ML estimates for real and hypothetical materials.

Within ML-r²SCAN+rVV10, Ce6Bi3PSe2 (P4/mbm) is found to have an average elastic wave velocity v_m of 2.44 km s⁻¹. chromium titanium sulfide (CrTiS4) (C2/m) was studied in ML-r²SCAN+rVV10, where its C33 equals 118 GPa. lutetium iron phosphide (LuFe4P2) (P42/mnm) was studied in ML-DFT-r2SCAN, where its Pugh ratio (K/G) equals 2.46. Within ML-DFT-r2SCAN, lutetium silver oxide (LuAgO2) (R-3m) is found to have a hole effective mass along the c axis of 1.97 m_e. Within ML-r²SCAN+U+rVV10, Y11GeW12O48 (P1) is found to have a longitudinal speed of sound of 5.64 km s⁻¹. the Rb-Ti-Sc compound RbTi6Sc2 (P4/mmm) was studied in ML-DFT-r2SCAN, where its Young's modulus of elasticity equals 56 GPa. scandium gold sulfide (Sc2AuS) (P3m1) was studied in ML-DFT-r2SCAN, where its fraction of incident sunlight absorbed by an opaque specimen equals 47.4 %. Within ML-r²SCAN+U, In2V4Zr3KF24 (P1) is found to have an energy offset ΔE to the next same-spin valence band of 0.057 eV.